Estimates, from a fitted model

Columns: ML-estimated band-gap energy [electron volts]; ML-estimated Debye temperature [K]
Bi4HBr3O4 | 2.5, 182
Cu3As0.8P0.2Se4 | 0.77, 250
Y2Se2Te0.9S0.1 (Immm, orthorhombic) | 1.7, 224
SrTi4(CoO4)3 | 1.8, 604
Nb1.9V0.1Tl3CuSe12 | 0.8, 163
NaInI3.88Cl0.12 | 3.0, 108
AgSnPTe | 0.72, 181
ErBiP2O8 | 4.4, 391
K2Tl3CuSe6 | 1.2, 150
BaSn2C2O6F2 | 3.8, 254
Ba2Sb0.5As1.5S5 | 2.0, 216
Cd3.85Sn0.15Sb3 | 0.53, 159
P3Ba5HO12 | 6.5, 327
Ga4PbS6.95O0.05 | 3.0, 257
CsNdCdO3 | 3.6, 269
FeC0.75N0.25O3 | 2.4, 469
La0.06Nd1.94HfSe5 | 0.9, 237
P-1 OsGe4 | 0.34, 358
Rb2VCuO4 | 2.0, 266
RbHgCl3 | 3.4, 162
Rb4Li3S17Bi9 | 1.1, 201
SrAg2SnS4 | 1.6, 196
Sm7V0.95As0.05Se8O4 | 1.0, 246
Cd0.77Mg0.23Se | 2.2, 191